Machine-learning estimates, not calculations

estimated r²SCAN+rVV10 predicts that orthorhombic GeAsSe(001) with a rhombohedral B(011̄2) overlayer has a W_sep of 1.95 J/m².

estimated r²SCAN+rVV10 predicts that monoclinic Hf₂Te(001) with a bcc Cr(111) overlayer has a W_sep of 1.79 J/m².

estimated r²SCAN+rVV10 gives P-3m1 SnS2(0001) on P63mc InN(11-20) a W_sep of 0.38 J/m².

estimated r²SCAN+rVV10 gives hexagonal Tm(101̄0) with a hexagonal Ru(0001) overlayer a W_sep of 4.18 J/m².

estimated r²SCAN+rVV10 predicts that bcc Mo(110) with an α-Ti₃SiC₂(101̄2) overlayer has a W_sep of 4.62 J/m².

estimated r²SCAN+rVV10 gives skutterudite IrSb₃(110) with a bcc Mo(110) overlayer (remark: this method failed a lab check: work of separation) a W_sep of 2.91 J/m².

estimated r²SCAN+rVV10 gives monoclinic Ni₃Sn₄(001) with a monoclinic HfTe₃(001) overlayer a W_sep of 1.06 J/m².

estimated r²SCAN+rVV10 gives tetragonal Cu₂CdSnS₄(001) with a cubic Yb(100) overlayer (remark: this method failed a lab check: work of separation) a W_sep of 3.38 J/m².

estimated r²SCAN+rVV10 gives cubic CoAl(110) with a monoclinic Nb₂Se(001) overlayer a W_sep of 1.79 J/m².

estimated r²SCAN+rVV10 predicts that tetragonal AgAuF₄(110) with a monoclinic Ni₃Sn₄(100) overlayer (remark: this method failed a lab check: work of separation) has a W_sep of 1.65 J/m².

estimated r²SCAN+rVV10 gives cubic Yb(100) with a tetragonal TiSb₂(101) overlayer a W_sep of 1.79 J/m².

estimated r²SCAN+rVV10 predicts that TaN(101̄0) (P6̄2m) with an orthorhombic SrSn(111) overlayer has a W_sep of 2.64 J/m².

estimated r²SCAN+rVV10 gives tetragonal MnO₂(100) with a fcc Pt(111) overlayer (remark: this method failed a lab check: work of separation) a W_sep of 1.35 J/m².

estimated r²SCAN+rVV10 predicts that rhombohedral Ba₂NF(101̄4) with a cubic YP(100) overlayer (remark: this method failed a lab check: work of separation) has a W_sep of 1.28 J/m².

estimated r²SCAN+rVV10 predicts that Pd(001) on Ta2C(01−11) (anti-CdI2 structure) (remark: this method has passed no lab check, and failed one on pairs that react) has a W_sep of 4.32 J/m².

estimated r²SCAN+rVV10 gives Fddd RuAl2(111) on Fm-3m CdO(100) a W_sep of 2.28 J/m².